Estimated by a model fitted to DFT

Calculations on a chromium interstitial next to an extra, interstitial hydrogen atom in monoclinic HfO2 with ML-estimated HSE06 (remark: shallow levels aren't counted) yield a +1/0 level relative to the VBM of 3.72 eV.
With surrogate HSE06, we obtain for a nearest-neighbor pair of an extra, interstitial Be atom and substitutional P on the Si sublattice in quartz (SiO2) [P3221] an energy lowering upon pairing, P_Si(+1) + Be_i(+2) → P_Si–Be_i(+3) of -2.08 eV.
With estimated HSE06, we obtain for B on Si's site next to a vacancy of Zr in zircon, ZrSiO4 (remark: shallow levels aren't counted) a 0/-1 transition level relative to the CBM (downward) of 4.89 eV.
With ML-HSE06, we obtain for an empty O lattice site paired with the W_Al substitutional defect at nearest-neighbour distance in theta-Al2O3 [C2/m] a binding energy (positive if they attract) (Fermi level at the valence band's top) of -2.51 eV.
Calculations on Si on N's site next to interstitial Li in β-Si3N4 with surrogate HSE06 yield a binding energy for all-neutral constituents of 3.48 eV.
Calculations on interstitial Co immediately neighbouring one In atom in place of a host C atom in 3C-SiC with surrogate HSE06 yield a binding energy (positive if they attract) (In_C(0) + Co_i(+1) → In_C–Co_i(+1)) of 0.91 eV.
Calculations on a complex of Al at a B site and a Sn atom occupying a B site in cubic BN with ML-estimated HSE06 (remark: shallow levels aren't counted) yield a thermodynamic charge transition level (+1/-1) from the valence band of 4.99 eV.
Calculations on the B_Ga-Sr_Ga complex in zinc-blende GaAs with ML-estimated HSE06 (remark: shallow levels aren't counted) yield a 0/-1 thermodynamic level (from VBM) of 0.23 eV.
With ML-HSE06, we obtain for a complex of Al replacing an In atom and Si at an O site in InGaZnO4 [P2/m] (an ordered alloy) a binding energy at E_F = the conduction band's bottom of 0.25 eV.
Calculations on F in interstitial configuration in the +1 charge state in TiO2 [I41/amd] (anatase) with ML-predicted r2SCAN yield a kinetic barrier to long-range diffusion of 1.55 eV.
Calculations on an Ag_Ga substitution paired with a tin atom occupying a gallium site in wurtzite GaN [P63mc] with ML-estimated HSE06 yield a binding energy of the complex formed via Ag_Ga(-1) + Sn_Ga(+1) → Ag_Ga–Sn_Ga(0) of 0.54 eV.
Calculations on a pair made of Ta replacing Ti and the vanadium interstitial in antiferrodistortive strontium titanate with estimated HSE yield a complex binding energy (Ta_Ti[+] + vanadium_i[2+] ⇌ (Ta_Ti–vanadium_i)[3+], energy released on pairing) of -0.1 eV.